Surrogate-model predictions

ML-predicted r²SCAN+rVV10 predicts that RuO2 (100) (P4_2/mnm) on top of NbO (100) (Pm-3m) has a work of separation of 4.6 J m⁻².
ML-predicted r²SCAN+rVV10 gives Ni3Sn4 (100) (C2/m) on top of BiOI (001) (P4/nmm) (remark: this method failed a lab check: work of separation) a work of separation of 0.8 J m⁻².
ML-predicted r²SCAN+rVV10 gives HfH2 (101) (I4/mmm) on top of Ho2O2Se (0001) (P-3m1) (remark: this method failed a lab check: work of separation) a work of separation of 1.4 J m⁻².
ML-predicted r²SCAN+rVV10 predicts that SbI3 (10-11) (R-3) on top of HfO2 (001) (P4_2/nmc) has a work of separation of 0.4 J m⁻².
ML-predicted r²SCAN+rVV10 gives Fm-3m AcH2(111) on P63/mmc La(0001) a work of separation of 1.5 J m⁻².
ML-predicted r²SCAN+rVV10 predicts that RbAu (100) (Pm-3m) on top of AgCl (100) (Fm-3m) has a work of separation of 0.7 J m⁻².
ML-predicted r²SCAN+rVV10 predicts that ZrN (100) (Fm-3m) on top of HgIn (11-20) (R-3m) has a work of separation of 1.3 J m⁻².
ML-predicted r²SCAN+rVV10 gives Cd (0001) deposited on SiO2 (001) (α-cristobalite structure) (remark: this method failed a lab check: a work of adhesion's change between two substrates) a work of separation of 0.9 J m⁻².